Estimated by a model fitted to DFT

Calculations on the As_O-Ti_Mg complex in rock-salt MgO with ML-HSE06 yield a binding energy of the complex formed via As_O(+3) + Ti_Mg(+2) → As_O–Ti_Mg(+5) of -1.44 eV.

Calculations on an interstitial vanadium atom complexed with a substitutional bismuth impurity in germanium-I with ML-estimated HSE06 (remark: shallow levels aren't counted) yield a (+/2+) thermodynamic transition level above the valence band edge of 0.35 eV.